Output of a DFT surrogate for real and hypothetical materials:

Fm-3m TiN(100) on Pna21 MgSiN2(100), fit 2 was studied in ML-r2SCAN+rVV10 with HSE06 band edges (remark: this method failed a lab check), where its Schottky barrier height for electrons equals 2.9 eV. Within ML-r2SCAN+rVV10 with HSE06 band edges, Pm-3n Nb3Pt(110) on P-6m2 InSe(0001) (remark: this method failed a lab check) is found to have a Schottky barrier height for electrons of 0.7 eV. SrTl(110) [Pm-3m]/MgSe2(110) [Pa-3], coincidence cell 2 was studied in ML-r2SCAN+rVV10 with HSE06 band edges (remark: this method failed a lab check), where its Schottky barrier height for electrons equals 0.9 eV. Ru(10-11) [P6_3/mmc]/KMgF3(100) [Pm-3m] was studied in ML-r2SCAN+rVV10 with HSE06 band edges (remark: this method failed a lab check), where its Schottky barrier height for electrons equals 4.3 eV.